Surrogate-model predictions

- Cmce Bi2TeO6(010) on I41/amd TiO2(112): ML-predicted r2SCAN+rVV10 interface separation energy 1.5 J m⁻²
- I4/m Nb$_5$Te$_4$ (100)/R$\bar{3}$c Ni$_3$C (01$\bar{1}$2) interface: ML-predicted r2SCAN+rVV10 interface separation energy 1.9 J m⁻²
- R$\bar{3}$m PdCoO$_2$ (0001)/I$\bar{4}$2m Cu$_2$CdGeSe$_4$ (001) interface: ML-predicted r2SCAN+rVV10 (remark: this method failed a lab check: work of separation) interface separation energy 2.1 J m⁻²
- B-terminated YB$_2$ (0001)/TiAl (101) interface: ML-predicted r2SCAN+rVV10 (remark: this method has passed no lab check, and failed one on pairs that react) work of interfacial separation per unit area 5.8 J m⁻²